Estimates, from a fitted model

For each compound: ML-estimated lattice constant a [Å]; ML-estimated Debye temperature θ_D [kelvins]
SrZrTiNbC4 (No. 225), 5.758 580
MgAl2Se4 spinel, 10.56 294
InAl2O4 (No. 166), 5.510 575
Zr5.598Sn0.622Mn0.73Te2.05 (No. 189), 8.88 271
EuPdSi3 (No. 107), 4.308 341
La5Pd5Sn (No. 187), 8.15 179
Mn7Mo6 (R-3m), 4.928 419